Machine-learning estimates, not calculations

Crystal & Functional & Remark & Work of separation [J/m²] \\
\hline
Fm-3m ScAs(100) on Fm-3m ThSe(100) & ML-predicted r2SCAN+rVV10 & - & 0.82 \\
Fddd TiSi2(001) on P63/mmc WS2(0001) & ML-predicted r2SCAN+rVV10 & this method failed a lab check: work of separation & 0.59 \\
hexagonal CdS(11$\bar{2}$0)/RuIn$_3$(001) interface & ML-predicted r2SCAN+rVV10 & - & 1.4 \\
Li(110)/BaAg$_5$(11$\bar{2}$1) interface & ML-predicted r2SCAN+rVV10 & - & 1.41 \\
Pd$_3$Sn(100)/Ca$_2$AsI(10$\bar{1}$4) interface & ML-predicted r2SCAN+rVV10 & this method failed a lab check: work of separation & 1.71 \\
NdMg$_2$(111)/AlSb(110) interface & ML-predicted r2SCAN+rVV10 & this method failed a lab check: work of separation & 1.69 \\
C2/m CoGe(100) on R-3m PdCoO2(01-12) & ML-predicted r2SCAN+rVV10 & - & 1.93 \\
Nb$_3$S$_4$(11$\bar{2}$0)/NbRu(110) interface & ML-predicted r2SCAN+rVV10 & - & 2.64 \\
Ca(111) on YAlO3(001) (orthorhombic perovskite structure) & ML-predicted r2SCAN+rVV10 & this method failed a lab check: a work of adhesion's change between two substrates & 1.15 \\
TiSi$_2$(001) (Cmcm)/PtTe(0001) interface & ML-predicted r2SCAN+rVV10 & - & 1.01 \\
Zr$_5$Te$_4$(110)/LaNbO$_4$(010) interface & ML-predicted r2SCAN+rVV10 & this method failed a lab check: work of separation & 0.86 \\
ZrH$_2$(112)/Nb(100) interface & ML-predicted r2SCAN+rVV10 & - & 3.42 \\